At the ML-r²SCAN level, Ag2Ta2P6O21 (space group P6_3/m) shows a G of 25.1 GPa.
According to ML-r2SCAN+rVV10, NiCuYS4 (space group I4_1/amd) has a G of 30.9 GPa.